Machine-learning estimates, not calculations

monoclinic indium gallium zinc oxide (P2/m, #10), In–vacancy defect pair (In_Ga–Va_O), an ordered alloy / ML-DFT-HSE06 / binding energy (positive if they attract) (between neutral defects): 0.22 eV
ferroelectric orthorhombic hafnium(IV) oxide, Sc–Na defect pair (Sc_Hf–Na_i) / ML-estimated DFT-HSE06 / binding energy (positive if they attract) (Fermi level at the conduction band's bottom): 0.17 eV
rutile titanium(IV) oxide, In–Li defect pair (In_Ti–Li_i) / ML-DFT-HSE06 / binding energy (positive if they attract) (In_Ti(-1) + Li_i(+1) → In_Ti–Li_i(0)): 0.05 eV
wurtzite zinc monoxide, Ga–Be defect pair (Ga_Zn–Be_i) / estimated DFT-HSE06 / binding energy (positive if they attract) (Ga_Zn(+1) + Be_i(+2) → Ga_Zn–Be_i(+3)): -1.09 eV